Machine-learning estimates, not calculations

compound	functional	remark	work of separation [J m⁻²]
Fm-3m YP(100) on R-3m LaCuO2(01-12)	surrogate r2SCAN+rVV10	this method failed a lab check: work of separation	1.15
hexagonal TiB₂(101̄2) deposited on trigonal TiS₂(0001)	surrogate r2SCAN+rVV10	this method failed a lab check: work of separation	2.04
hexagonal BN(0001) deposited on triclinic CaGe₂O₅(100)	surrogate r2SCAN+rVV10	-	0.35
hexagonal Pt₂Si₃(101̄0) deposited on orthorhombic SrRuO₃(010)	surrogate r2SCAN+rVV10	-	2.22
hexagonal MoSe₂(0001) deposited on cubic GeTe(100)	surrogate r2SCAN+rVV10	-	0.34
cubic SrTiO₃(110) deposited on cubic CoAl₂O₄(100)	surrogate r2SCAN+rVV10	-	2.54
orthorhombic ScSi(010) deposited on tetragonal CuAlSe₂(110)	surrogate r2SCAN+rVV10	this method failed a lab check: work of separation	1.36
cubic YB₆(110) deposited on bcc Cr(110)	surrogate r2SCAN+rVV10	-	3.55
fcc Cu(111) deposited on monoclinic Zn₂V₂O₇(111)	surrogate r2SCAN+rVV10	this method failed a lab check: work of separation	1.08
orthorhombic Ru₂Si(001) deposited on bcc K(110)	surrogate r2SCAN+rVV10	-	1.38
cubic GaAs(110) deposited on hexagonal TlInS₂(101̄2)	surrogate r2SCAN+rVV10	-	0.66
L12 NbRh₃(110) deposited on half-Heusler YPtSb(110)	surrogate r2SCAN+rVV10	this method failed a lab check: work of separation	3.31